Rough figures, taken from calculations and perturbed at random.

With approximate DFT-HSE06, the pairing energy for neutral pair from neutral constituents (energy cost of separating the pair) for In at the Sn position next to In at the Sn position (InSn–InSn) in α-tin monoxide is 0.7 eV.
Question: For P63/mmc MoTe2(0001) on P63/mmc LiO(0001), what is the separation work in approximate r2SCAN+rVV10? Answer: 0.3 J m-2.
System: the heterojunction formed by Si0.5Ge0.5 on (001)-oriented Ge (remark: the alloy is an ordered stand-in); functional: approximate DFT-HSE06; conduction band offset (Si0.5Ge0.5 relative to Ge): -0.17 eV.
Note that the approximate r2SCAN (VASP, relaxed) electron SBH shift for boron replacing silicon at site 2 (surrounded by 1 Ti and 3 Si) in atomic plane 2 of sample 16 of an amorphous Ti0.50Si0.50 contact on silicon is about 0.1 eV.
Approximate r2SCAN+rVV10 with HSE06 band edges predicts the Φ_Bp for the TaSe3(001) (P2_1/m)/MoS2(0001) (R3m) interface (remark: this method failed a lab check: a barrier's change between two metals on one substrate) to be 0.23 eV.
Property: minimum energy found with respect to the nearest pair for charge +2 and defect–defect distance 3.61 Å; system: N on C's site next to P on Si's site in 3C-SiC (F-43m); approximate DFT-r2SCAN value: about -0.64 eV.
Question: For S at the N position next to Zn at the Al position (SN–ZnAl) in wurtzite aluminum nitride, what is the (+/0) thermodynamic transition level above the valence band edge in approximate DFT-r2SCAN? Answer: -0.41 eV.
Property: valence band offset (ZnPS3 relative to TiNBr); system: TiNBr on ZnPS3 (remark: this method failed a lab check: barrier for holes); approximate r2SCAN+rVV10 with HSE06 band edges value: about -0.12 eV.
With approximate r2SCAN with HSE06 band edges, the Φ_Bp for the interface between ZrZn and CdTe(110) (remark: this method failed its lab check) is 1.0 eV.
The approximate DFT-HSE06 data give the (0/2-) thermodynamic transition level above the valence band edge for La at the Hf position next to N at the O position (LaHf–NO) in monoclinic hafnium oxide (P2_1/c, monoclinic) (remark: La_Hf–N_O(0) has rearranged away from the named sites; the host may rearrange around La_Hf–N_O(0)) as about 2.1 eV.
